Machine-learning estimates, not calculations

Crystal & Space group & Case & Method & Remark & Trap level E$_{t}$ − E$_{v}$ (2+/0) [eV] \\
\hline
monoclinic hafnium dioxide & P2$_{1}$/c & Te$_{\mathrm{O}}$-Ca$_{\mathrm{Hf}}$ pair & ML-predicted HSE06 & shallow levels aren't counted & 1.86 \\